A fitted model's guesses (not calculations)

ML-r2SCAN+U shifted to the HSE06 gap predicts that Sr6Ga3Co4P3O24 (P-6m2, hexagonal) has a direct absorption coefficient at 589 nm of 0.0 per μm. ML-r2SCAN+rVV10 shifted to the HSE06 gap predicts that SrSbO2Br (P21/m) has a direct absorption coefficient at 589 nm of 0.0 per μm. ML-r2SCAN shifted to the HSE06 gap predicts that Cs2K2Rb2YInF12 (P-1, triclinic) has a direct absorption coefficient at 589 nm of 0.0 per μm. ML-r2SCAN+rVV10 shifted to the HSE06 gap gives Sr3CaBr8 (R-3m) a direct absorption coefficient at 589 nm of 0.0 per μm.